Within ML-r²SCAN with HSE06 band edges, HfW2 on GaN(0001) (remark: this method failed a lab check) is found to have a Schottky barrier height for electrons of 0.7 eV.

Within ML-DFT-HSE06, monoclinic MoAl₂O₅(001) (space group P2₁/c, #14) (from the bulk band edges) is found to have an ionization potential of 6.5 eV.

Within ML-r²SCAN+rVV10, amorphous In₀.₆₅Sn₀.₂₁Ga₀.₁₄O₁.₆₀₅ (remark: a learned potential made the glass) is found to have a ρ of 6.6 g/cm^3.

Te on the O site in trigonal Sm₂Te₃O₁₂ (space group P-3m1, #164) was studied in ML-DFT-HSE06 (remark: further charges may be stable; 4f levels left out), where its (1+/0) thermodynamic transition level above the valence band edge equals 2.7 eV.

A missing S atom in orthorhombic Al₂Ca₂S₅ (space group Fmmm, #69) was studied in ML-r²SCAN with HSE06 band edges (remark: further charges may be stable), where its (1+/0) thermodynamic transition level above the valence band edge equals 2.3 eV.

Within ML-r²SCAN+rVV10, orthorhombic LuSI (space group Pmmn, #59) is found to have a B_0 of 24 GPa.

a Be₃Zr gate electrode on a-HfO₂ was studied in ML-DFT-r2SCAN (remark: a learned potential made the glass), where its unrelaxed work of adhesion equals 3.4 J m-2.

TlH2Cl (space group Pmmn) was studied in ML-DFT-HSE06, where its estimated band gap equals 3.7 eV.

The (011) surface of Hf4H4BrKN2O3 (space group P21/c) (from the bulk band edges) was studied in ML-r²SCAN+rVV10, where its ionization potential equals 5.1 eV.

amorphous La₀.₆Si₀.₃₇Ti₀.₀₃O₁.₇ was studied in ML-DFT-HSE06 (remark: a learned potential made the glass), where its estimated energy gap including band tails equals 5.4 eV.

Within ML-DFT-r2SCAN, rhombohedral Cu₃Na₃P₂ (space group R-3m, #166) (remark: without LO-TO splitting) is found to have a highest Γ-point phonon frequency of 376 1/cm.

Within ML-r²SCAN with HSE06 band edges, Si at the Al position in cubic aluminum monophosphide (space group F-43m, #216) (in the growth regime where the defect forms most readily) (remark: further charges may be stable) is found to have a defect formation energy at mid-gap of -0.1 eV.

Within ML-DFT-HSE06, indium orthovanadate-III(001) (from the bulk band edges) is found to have an ionization potential of 7.9 eV.

trigonal PdMnW (space group P-3m1, #164) was studied in ML-DFT-r2SCAN, where its formation energy per atom equals 0.0 eV per atom.

Tl8ZrO6 (space group R-3) was studied in ML-r²SCAN+rVV10, where its modulus of rigidity equals 13 GPa.

P-3m1 SrMg2Bi2(0001) on Fm-3m Au(111) was studied in ML-r²SCAN+rVV10 (remark: this method failed a lab check), where its interface separation energy equals 1.5 J m-2.

Within an ML model of the study of adsorption in HSE06+D4 (starting from r²SCAN's structures), tetragonal AlPd₂Mg(101) (space group I4/mmm, #139) is found to have an energy change on oxygen adsorption using the HSE06 hybrid functional with Grimme's D4 dispersion of -0.4 eV.

Within ML-r²SCAN+rVV10 with HSE06 band edges, a missing Sr atom in rhombohedral tristrontium diarsenide (space group R-3c, #167) (in the growth regime where the defect forms most readily) (remark: further charges may be stable) is found to have a defect formation energy at mid-gap of 2.5 eV.

amorphous Si₀.₆₉Al₀.₁₉Y₀.₁₂OxNy (N/(N+O) = 0.4) was studied in ML-DFT-r2SCAN (remark: a learned potential made the glass), where its formation energy E_f equals -2.2 eV per atom.

monoclinic Bi₂PdNiBa (space group P2₁/m, #11) was studied in ML-DFT-r2SCAN, where its formation energy per atom equals -0.5 eV per atom.

monoclinic Hf₅C₂(010) (space group Cm, #8) was studied in ML-DFT-r2SCAN, where its vacuum work function equals 3.4 eV.

Within ML-DFT-r2SCAN, trigonal BiMgBaH (space group P3m1, #156) is found to have an optical dielectric constant calculated with r2SCAN of 9.

tetragonal CoCuBr₄ (space group I-4, #82) was studied in ML-r²SCAN+rVV10 and HSE06, where its static dielectric constant equals 5.7.

Within ML-r²SCAN with HSE06 band edges, the LaSe/AlGaAs₂(110) interface (remark: this method failed a lab check) is found to have a Schottky barrier height for electrons of 1.0 eV.

Within ML-DD-RSH-CAM, Si at the S position in monoclinic niobium trisulphide (space group P2₁/c, #14) (remark: further charges may be stable) is found to have a (1+/0) thermodynamic transition level above the valence band edge of 0.5 eV.

Within ML-DFT-HSE06, amorphous As₂₃Sb₂₄Se₅₃ (remark: a learned potential made the glass) is found to have an estimated bandgap without tail states of 1.9 eV.

amorphous As₁₉Ge₂₇S₅₄ was studied in ML-r²SCAN+D3 (remark: a learned potential made the glass), where its formation energy E_f equals -0.2 eV per atom.

Within ML-DFT-r2SCAN, C₁₁Fe₄₉P₁₀Zr₃₀ glass (remark: a learned potential made the glass) is found to have a ρ of 6.8 g/cm^3.

Ba in dilute solid solution in fcc germanium was studied in ML-DFT-r2SCAN, where its enthalpy of solution from the pure element equals 1.9 eV.

Within ML-DFT-r2SCAN, Au7Hg (space group R-3m) is found to have a formation energy per atom of 0.0 eV per atom.

Within ML-GW (G₀W₀@r²SCAN), hexagonal Mg₄Ca₂Se₃S₃O₂₄ (space group P6₃/m, #176) is found to have an estimated band gap of 8.0 eV.

amorphous S₉₅Si₅ was studied in an ML model of a learned potential, where its ρ equals 1.9 g/cm^3.